Estimates for ideal, clean interfaces

compound, theory, remark, work of separation [J/m²]
TiS₂(0001) (P3̄m1)/MgF₂(100) (P4₂/mnm) junction, ML-predicted r2SCAN+rVV10, -, 0.23
Pm-3n Cr3Si(110) on I4/mcm Pt3Ge(112), ML-predicted r2SCAN+rVV10, -, 5.11
Ir(111) on a PdSi(011) substrate, ML-predicted r2SCAN+rVV10, "this method has passed no lab check, and failed one on pairs that react", 3.72
La(0001) (P6₃/mmc)/ThN(100) (Fm3̄m) junction, ML-predicted r2SCAN+rVV10, -, 1.97
Re(101̄0) (P6₃/mmc)/Nb₆C₅(021) (C2/m) junction, ML-predicted r2SCAN+rVV10, -, 5.09
TiSe₂(0001) (P3̄m1)/YPt₂(111) (Fd3̄m) junction, ML-predicted r2SCAN+rVV10, -, 1.85
CaF₂(110) (Fm3̄m)/Ba₄Sb₂O(001) (I4/mmm) junction, ML-predicted r2SCAN+rVV10, -, 0.42
Pd₃S(001) (Cmcm)/MoO₂(101) (P4₂/mnm) junction, ML-predicted r2SCAN+rVV10, -, 1.67
IrF₃(011̄2) (R3̄c)/ScAl₃N₄(010) (Cm) [wurtzite (11-20)] junction, ML-predicted r2SCAN+rVV10, -, 2.69
TiN(100) (Fm3̄m)/MgMoN₂(101̄0) (P6₃/mmc) junction, ML-predicted r2SCAN+rVV10, this method failed a lab check: work of separation, 1.67
Zr₃O(0001) (R3̄c)/MoO₂(100) (P4₂/mnm) junction, ML-predicted r2SCAN+rVV10, -, 4.11
Pb(001) on an OsB₂(210) substrate, ML-predicted r2SCAN+rVV10, "this method has passed no lab check, and failed one on pairs that react", 1.54